Rough figures, taken from calculations and perturbed at random

orthorhombic YF3, interstitial Ta diffusion, q = +5 by approximate HSE06 (remark: The lowest form's or the saddle's largest moves, in the smaller cell and then in HSE06, add up to over 0.8 Å, so HSE06's value is less sure) -> migration energy (Em) parallel to [0 1 0] 2.14 eV
Ge (Fd-3m), Ta migration by the interstitial mechanism, diamond-cubic, charge +2, unpaired electrons: 3 by approximate r2SCAN -> Em (3D) 1.09 eV
wurtzite BeO, diffusion of Be-site Na via Be vacancies, q = -3 by approximate HSE06 (remark: The guest and the vacancy have formal charges of one sign, so they may repel, and be kept together only by the definition) -> migration barrier in the (0 0 1) plane 1.83 eV
HfZrO4 (Pc), La on Zr's site next to Si on Hf's site, an ordered alloy by approximate HSE06 -> E_bind for (La_Zr-Si_Hf) (q = 0) formed from La_Zr (q = -1) + Si_Hf (q = +1) (positive if bound) 0.76 eV
bixbyite In2O3 (Ia-3, No. 206), vacancy-Sn pair (V_In–Sn_In) by approximate HSE06 (remark: the host may rearrange around Sn_In–v_In(+2); the host may rearrange around Sn_In–v_In(+1)) -> double donor level (2+/+) above Ev 0.97 eV
α-quartz GeO2 (P3121), N on O's site next to P on Ge's site by approximate HSE06 (remark: the host may rearrange around N_O(+2)) -> E_bind for Fermi level at the host's own trapped hole's level (positive if bound) -2.42 eV
h-BN (P63/mmc), B on N's site next to Mg on B's site by approximate HSE06 (remark: B_N–Mg_B(+3) may not be converged) -> triple donor level (3+/2+) above Ev 1.65 eV
monoclinic HfO2, Li-S pair (Li_i–S_O) by approximate HSE06 (remark: S_O–Li_i(+5) may not be converged; a level of S_O–Li_i may be missing) -> E_bind for (S_O-Li_i) (q = +5) formed from S_O (q = +4) + Li_i (q = +1) (positive if bound) -0.22 eV
zinc-blende GaAs (F-43m), As on Ga's site next to Zn on Ga's site by approximate HSE06 -> E_bind for Fermi level at the conduction band minimum (positive if bound) 0.16 eV
zinc-blende GaSb (F-43m), Sb vacancy by approximate HSE06 (remark: v_Sb(-1) can rearrange into a lower defect; v_Sb(-2) can rearrange into a lower defect; v_Sb can rearrange into a lower defect; at or just beyond a band edge in HSE06) -> double acceptor level (−/2−) below Ec 0.04 eV
4H-SiC (P63mc, No. 186), F-B pair (F_C–B_Si) by approximate HSE06 -> E_bind for Fermi level at the valence band maximum (positive if bound) 2.88 eV
InGaZnO4 (P2/m), Ga on Zn's site next to Mg on Zn's site, an ordered alloy by approximate HSE06 -> E_bind for (Ga_Zn-Mg_Zn) (q = +1) formed from Ga_Zn (q = +1) + Mg_Zn (q = 0) (positive if bound) 0.44 eV
rhombohedral TaLiO3, interstitial Fe diffusion, q = +3, unpaired electrons: 5 by approximate r2SCAN (remark: If the spin changes on the way, to 3 unpaired electrons, the barrier in r2SCAN could be as low as 2.51 eV) -> Em (3D) 2.57 eV
hcp Co, interstitial B diffusion by approximate r2SCAN -> migration barrier in the (0 0 1) plane 0.78 eV
GaN, Ge-Be pair (Ge_Ga–Be_Ga) by approximate HSE06 -> E_bind for Fermi level at the valence band maximum (positive if bound) 0.23 eV
β-Si3N4 (P63/m), O on N's site next to interstitial O by approximate HSE06 -> transition level (−/3−) above Ev 5.56 eV
rutile SnO2 (P42/mnm), Al on Sn's site next to a vacancy of O by approximate HSE06 (remark: at or just beyond a band edge in HSE06) -> donor level (+/0) above Ev 2.71 eV
rhombohedral LaAlO3 (R-3c), Mg on Al's site next to interstitial H by approximate HSE06 -> transition level (0/2−) above Ev 3.91 eV
monoclinic ZrO2 (P21/c, No. 14), O-Nb pair (O_i–Nb_Zr) by approximate HSE06 (remark: Nb_Zr–O_i(+1) is lower with its parts further apart) -> transition level (+/−) above Ev 2.03 eV
zircon-type ZrSiO4, interstitial Na diffusion, q = +1 by approximate HSE06 -> migration energy (Em) parallel to [0 0 1] 0.45 eV
ZnO, vacancy-vacancy pair (V_Zn–V_Zn) by approximate HSE06 (remark: the host may rearrange around v_Zn–v_Zn(-1)) -> E_bind for Fermi level in the middle of the gap (positive if bound) 0.7 eV
Si, interstitial La diffusion, q = +3 by approximate HSE06 (remark: At the highest saddle the closed shell isn't the lowest electronic state; If the spin changes on the way, to 2 unpaired electrons, the barrier in r2SCAN could be as low as 0.94 eV; If the spin changes on the way, to 2 unpaired electrons, the barrier in HSE06 could be as low as 1.17 eV) -> Em (3D) 1.16 eV
AlN, vacancy-Y pair (V_Al–Y_Al) by approximate HSE06 (remark: Y_Al–v_Al(+1) can rearrange into a lower defect; Y_Al–v_Al can rearrange into a lower defect; the host may rearrange around Y_Al–v_Al(+1)) -> donor level (+/0) above Ev 0.75 eV
monoclinic Ga2O3, Si-Ge pair (Si_Ga–Ge_Ga) by approximate HSE06 -> E_bind for (Ge_Ga-Si_Ga) (q = +2) formed from Ge_Ga (q = +1) + Si_Ga (q = +1) (positive if bound) -0.29 eV